Approximate values from a learned model (not calculations):

[ML-r2SCAN+rVV10] Ca(001)/Al2O3(01−12) (corundum type) interface (remark: this method failed a lab check): work of separation = 1.33 J/m²